Within ML-r2SCAN+U, the orthorhombic Na₂UO₅B (001) surface (space group Cmcm) is found to have a filled surface states above valence top of 0.167 eV. Within ML-r2SCAN+rVV10, the orthorhombic Sr₄GeSiS₈ (110) surface (space group Pmc2₁) is found to have a filled surface states above valence top of 0.64 eV. Within ML-r2SCAN, the monoclinic BaSnAs₂O₈ (11-2) surface (space group C2/m) is found to have a filled surface states above valence top of 0.438 eV. The (012) surface of TaNbSi2N6 (space group Pmm2) was studied in ML-r2SCAN, where its filled surface states above valence top equals 0.288 eV. the cubic BiAs₃O₆ (110) surface (space group P4₃32) was studied in ML-r2SCAN, where its filled surface states above valence top equals 0.250 eV. Within ML-r2SCAN, the monoclinic NbInCa₂Se₆ (100) surface (space group P2₁/c) is found to have a filled surface states above valence top of 0.180 eV. Within ML-r2SCAN, the (0001) surface of Ca2La3Sb3O14 (space group R-3m) is found to have a filled surface states above valence top of 0.262 eV. Within ML-r2SCAN, the orthorhombic GaDy₃S₆ (110) surface (space group Cmc2₁) is found to have a filled surface states above valence top of 0.81 eV.